Rough figures, taken from calculations and perturbed at random.

Within the approximate HSE06 hybrid DFT approximation, the E(dopant in Al₀.₂₅Ga₀.₇₅As) − E(dopant in GaAs) for Se in place of As at the interface of Al0.25Ga0.75As on GaAs(001) (1.56×10¹⁴ per cm²) takes the value about 0.0 eV.
The approximate HSE06 hybrid DFT functional places the binding energy Eb (neutral pair from neutral constituents, positive = bound) for a pair made of the N vacancy and a H interstitial defect in wurtzite AlN at 3.75 eV.
If approximate r2SCAN meta-GGA is used for Be in place of Ga or In at the interface of In0.5Ga0.5As on InP(001) (1.43×10¹⁴ per cm²), the resulting energy of segregation to the interface from within In₀.₅Ga₀.₅As is about 0.04 eV.
The approximate PBE0 number for the binding energy Eb (Ca(Ga)¹⁺ + V(Ga)²⁺ ⇌ (Ca(Ga)-V(Ga))³⁺, positive = bound) of a pair made of Ca substituting for Ga and the Ga vacancy in monoclinic Ga₂O₃ (remark: Ca_Ga–v_Ga(+3) can rearrange into a lower defect; the host may rearrange around Ca_Ga–v_Ga(+3); Ca_Ga–v_Ga can rearrange into a lower defect; v_Ga(+2) can rearrange into a lower defect; the host may rearrange around v_Ga(+2); v_Ga can rearrange into a lower defect) is 1.4 eV.
Note that the approximate r2SCAN meta-GGA band offset shift (AlAs − GaAs) for N substituting for As at the AlAs/GaAs(001) heterointerface (at a coverage of 0.78 × 10¹⁴ atoms cm⁻²) is 0.0 eV.
Using approximate HSE06 with spin–orbit coupling, we find that the conduction band discontinuity ΔEc (positive if higher in In₀.₂₅Al₀.₆₂₅Ga₀.₁₂₅As) for the In₀.₂₅Al₀.₇₅As₀.₇₅Sb₀.₂₅/In₀.₂₅Al₀.₆₂₅Ga₀.₁₂₅As interface, coherently strained to (001)-oriented InP is -0.24 eV.
The valence band discontinuity ΔEv (positive if higher in WSSe) for 1L-Mo₀.₅W₀.₅Se₂/1L-WSSe (remark: this method failed a lab check: barrier for holes), according to approximate r2SCAN+rVV10 with HSE06 band edges, is about 0.4 eV.
Turning to the Sn impurity in Ni at T = 400 K, the approximate r2SCAN meta-GGA free energy of grain boundary segregation amounts to about -0.7 eV.
Within the approximate r2SCAN meta-GGA approximation, the ΔEm ([0 0 1] direction) for K diffusing interstitially in rutile TiO₂ (+1 charge state) takes the value 1.6 eV.
For the partitioning energy (bulk Ge minus bulk Si) for bismuth occupying Ge or Si lattice sites at the interface of germanium on (001)-oriented silicon (at a coverage of 1.69 × 10¹⁴ atoms cm⁻²), the approximate HSE06 hybrid DFT value is 0.06 eV.
The conduction band discontinuity ΔEc (positive if higher in HfSe₂) for Ga₂O₃ (0001) (R-3c) with a HfSe₂ (0001) (P-3m1) overlayer, according to approximate r2SCAN+rVV10 with HSE06 band edges, is about -2.14 eV.
We report the approximate r2SCAN+rVV10 with HSE06 band edges valence band discontinuity ΔEv (positive if higher in MoSeTe) for 1L-PtTe₂/1L-MoSeTe (remark: this method failed a lab check: barrier for holes) as about -0.21 eV.
We consider Si on In's site next to interstitial O in bixbyite In2O3 (Ia-3), for which the approximate PBE0 binding energy Eb (Si(In)¹⁺ + Oᵢ²⁻ ⇌ (Si(In)-Oᵢ)¹⁻, positive = bound) is 1.51 eV.
With exchange and correlation described by approximate HSE06 hybrid DFT, the ε(3−/4−) − Ev for a pair made of C substituting for Al and N substituting for O in alpha-Al₂O₃ (R-3c, no. 167) (remark: C_Al–N_O(-4) has rearranged away from the named sites; C_Al–N_O(-4) may not be converged; the host may rearrange around C_Al–N_O(-4)) is about 7.38 eV.
This section concerns Ta-vacancy-assisted migration of Ta-site vanadium in WC-type TaN, whose upper bound to the energy barrier for migration in three dimensions in approximate r2SCAN meta-GGA is about 4.41 eV.
